Rough figures, taken from calculations and perturbed at random

approximate DFT-HSE06 run on w-AlN, Ti_Al finished: (+1/0) CTL above the VBM = 2.78 eV